Machine-learning estimates, not calculations

surrogate r2SCAN+rVV10 run on CsCl-type HoHg(111) grown on rhombohedral Bi4Se3(0001) finished: work of separation = 2.5 J/m²
surrogate r2SCAN+rVV10 run on R-3m RbLaO2(10-14) on P-4m2 Si3Ge(112) [diamond structure (110)] finished: work of separation = 0.8 J/m²